ML estimates for known or invented materials (not calculations):

When amorphous SiO₂/HfO₂ with a mixed-oxide dipole layer (50% Ba, 50% Be) is calculated with ML-r2SCAN (remark: a learned potential made the glass; this method failed a lab check; the HfO2 is largely crystalline), the gate threshold voltage shift is -0.830 V.
When amorphous SiO2/HfO2 with an oxide layer of 75% Tb and 25% Ta is calculated with ML-r2SCAN (remark: a learned potential made the glass; this method failed a lab check; the HfO2 is largely crystalline), the gate threshold voltage shift is -0.288 V.
When amorphous SiO₂/HfO₂ with a mixed-oxide dipole layer (75% Cs, 25% Sn) is calculated with ML-r2SCAN (remark: a learned potential made the glass; this method failed a lab check; the HfO2 is largely crystalline), the gate threshold voltage shift is -1.749 V.
We ran ML-r2SCAN on amorphous SiO2/HfO2 with an oxide layer of 50% Ba and 50% Ho (remark: a learned potential made the glass; this method failed a lab check; the HfO2 is largely crystalline) and found that its gate threshold voltage shift is -0.921 V.